Machine-learning estimates for materials that may not exist (not simulated directly):

When Ag2RhCO2F6 in P-1 is calculated with ML-r2SCAN meta-GGA, the second-order elastic constant C44 is 8.8 GPa.

We ran ML-r2SCAN+rVV10 on Ba3Ru2Bi4 in Cmme and found that its Debye characteristic temperature is 159 K.